Surrogate-model predictions for possibly hypothetical materials (not calculations)

[ML-DFT (r2SCAN)] ScOs on amorphous HfSiO4 (remark: a learned potential made the glass): work per unit area to separate the interface without relaxation = 2.68 J m⁻²
[ML-DFT (r2SCAN)] Pt5 Y2 Zn5 [Pmmm, orthorhombic], neutral V_{Pt} defect, Pt-rich: defect formation enthalpy ΔHf = 1.87 eV